ML-r2SCAN predicts that AuZnY6 (space group I4/mmm) has a shear modulus of 29.7 GPa.

an ML model of a dielectric-dependent hybrid+SOC predicts that the SrZr0.25Sn0.75O3/Ba0.5Sr0.5Zr0.75Sn0.25O3 heterojunction on SrZr0.25Sn0.75O3(001) (remark: this method failed a lab check) has an electron barrier from the first layer into the second of 0.76 eV.

ML-r2SCAN gives Hf3P (space group I-4) a bulk modulus of 149 GPa.

ML-r2SCAN gives the Re3Ta/a-ZrO2 interface (remark: a learned potential made the glass) a unrelaxed work of separation of 3.35 J/m².

ML-HSE06+SOC gives In0.5Ga0.5As/In0.875Ga0.125As on AlAs(001) (remark: this method failed a lab check) a hole barrier from the first layer into the second of -0.12 eV.

ML-r²SCAN+rVV10 gives a neutral Te-site vacancy in Nb4SiGe3Te4 (space group Pm-3m) (Te-rich) a formation energy of 2.45 eV.

an ML model of the study of adsorption in HSE06 (starting from r²SCAN's structures) gives a (100) slab of silver gallium disulfide (AgGaS2) (space group I-42d) an adsorption energy of CO by HSE06 of -0.18 eV.

ML-r2SCAN predicts that Rh9Mo2In (space group P4/mmm) has a plasma frequency of 4.53 eV.